{"compound": "amorphous W70Al30 oxynitride with 43% N", "method": "ML-r²SCAN+rVV10", "remark": "a learned potential made the glass", "density [g/cm³]": 7.01}
{"compound": "amorphous Y–Al–Si–O–N (15.2 at.% Y, 12.1 at.% Al, 11.7 at.% Si, 55 at.% O and 6.1 at.% N)", "method": "ML-r²SCAN", "remark": "a learned potential made the glass", "zero-frequency dielectric constant": 11.4}
{"compound": "Co4GaS8", "space_group": "F-43m", "system": "(110) surface", "method": "ML-r²SCAN", "r²SCAN adsorption energy of H [eV]": -0.47}
{"compound": "interface between ScPd2Ga and β-Ga2O3 (-201)", "method": "ML-r²SCAN with HSE06 band edges", "remark": "this method failed a lab check", "n-type Schottky barrier [eV]": -0.16}
{"compound": "IrMo3Cl10 (iridium molybdenum chloride)", "space_group": "No. 12", "system": "sulfur-for-chlorine substitution", "method": "an ML model of the study of a defect (r²SCAN+rVV10, against HSE06's band edges)", "remark": "further charges may be stable", "E_f(defect) at EF = (EV + EC)/2 for the most favorable chemical potentials [eV]": 0.78}
{"compound": "Ca3In2O6 (calcium indium oxide)", "space_group": "No. 26", "method": "ML-r²SCAN", "electronic part of the relative permittivity at the r²SCAN level": 3.89}
{"compound": "Sr3La2Al5Si10Ni5", "space_group": "No. 129", "method": "ML-r²SCAN", "bulk modulus B0 [GPa]": 93}
{"compound": "LaCu2 (0001) on top of SiO2 (101) [P41212]", "method": "ML-r²SCAN+rVV10 with HSE06 band edges", "remark": "this method failed a lab check", "n-type Schottky barrier [eV]": 2.29}
{"compound": "amorphous FeWB (atomic ratio Fe:W:B = 77:8:15)", "method": "ML-r²SCAN", "remark": "a learned potential made the glass", "ΔEf [eV/atom]": 0.12}
{"compound": "intermetallic ErAu3Al7", "space_group": "No. 167", "system": "Au–Al antisite pair, charge: 0", "method": "ML-r²SCAN", "antisite pair formation energy (nearby sites) [eV]": 1.29}
{"compound": "amorphous SnZnSbTe (atomic ratio Sn:Zn:Sb:Te = 22:12:37:29)", "method": "ML-r²SCAN+rVV10", "remark": "a learned potential made the glass", "density [g/cm³]": 6.04}
{"compound": "Mg3WS6 (magnesium tungsten sulfide)", "space_group": "No. 148", "method": "ML-r²SCAN+rVV10", "remark": "without LO-TO splitting", "maximum zone-center phonon frequency (no LO-TO splitting) [cm-1]": 425}
{"compound": "C26H30O10", "space_group": "P-1", "method": "ML-r²SCAN+rVV10", "me* [m0]": 7.3}
{"compound": "Fe2RhBO6", "space_group": "No. 14", "system": "at a temperature of 300 K", "method": "ML-r²SCAN+U", "lattice thermal conductivity without isotope scattering [W/m-K]": 11.1}
{"compound": "Cd3W on top of a-SiO2", "method": "ML-r²SCAN", "remark": "a learned potential made the glass", "unrelaxed W_sep [J m-2]": 0.16}
{"compound": "HgZn2Te3 (mercury zinc telluride)", "space_group": "No. 43", "system": "tellurium antisite on the zinc site", "method": "ML-r²SCAN with HSE06 band edges", "remark": "further charges may be stable", "trap level Et − Ev (+/0) [eV]": 0.39}